Estimates, from a fitted model

For each compound: ML-estimated bulk modulus [GPa]; ML-estimated energy of formation [eV atom⁻¹]; ML-estimated mean atomic volume [Å³]
Sn0.4Ge0.6O2 200 -1.96 10.64
BaDy2Al2O7 160 -3.66 12.15
Sb0.25P0.75 38 -0.03 21.7
H8MnN2O4Si2Te2 (P21/c) 26 -1.14 13.67
Al5Co4Pt 180 -0.67 12.30
NiRhSe 150 -0.30 14.31
Ga2W 160 -0.03 15.54
Ta3Se5 67 -0.89 20.5
Zn3O4 150 -1.50 11.28
Y2Ta2Sn3O14 180 -2.87 12.26
Zr3Si 110 -0.63 20.3
SrHOF 44 -2.81 13.60
Ba6Lu3TaSn3O19 160 -3.15 14.60
CsLi6NbO6 75 -2.37 11.14
Zr0.95Te0.05 90 -0.20 23.2
HoPtO3 200 -2.30 12.11